Neural-network predictions for known or invented materials

With ML-r²SCAN, we obtain for amorphous Si27.7La5.8Ti2.5O53.8N10.2 (remark: a learned potential made the glass) a per-atom formation energy of -2.72 eV per atom.
Calculations on the K3As(0001) (P63/mmc)/InSe(0001) (P63/mmc) interface with ML-r2SCAN+rVV10 with HSE06 band edges yield a hole barrier from K3As into InSe of 1.12 eV.
With ML-r2SCAN+U, we obtain for Mn/Ca site exchange in Ca2MnGaO5 (Pnma) (charge: 0) a total energy change on exchanging the positions of two nearby atoms of 2.30 eV.
Calculations on Tl2Si7Ni7S10 (P21) with ML-r²SCAN yield a hole effective mass of 1.59 m_0.
Calculations on amorphous niobium phosphorus silicon barium oxide (Nb0.62P0.17Si0.14Ba0.07O2.325) with ML-r2SCAN+rVV10 (remark: a learned potential made the glass) yield a Young modulus of 57 GPa.
Calculations on Si on P's site in In4AsP3 (P-43m) with ML-r2SCAN+rVV10 with HSE06 band edges (remark: further charges may be stable) yield a (0/-) level relative to the valence band maximum of 0.07 eV.
With ML-r²SCAN, we obtain for Rh in Cu at 800 K a ΔG_seg (bulk → GB) of -0.13 eV.
With ML-r²SCAN, we obtain for Hf6Al2FeNiIr2 (P4/mmm) a G of 61 GPa.